Estimates from a network trained on simulations for known or invented materials

[ML-r²SCAN] Co in Pd at 400 K: free energy of segregation to grain boundaries = -0.2 eV
[ML-r2SCAN+rVV10] amorphous Al59Ta41 oxide (remark: a learned potential made the glass): formation energy = -3.1 eV/atom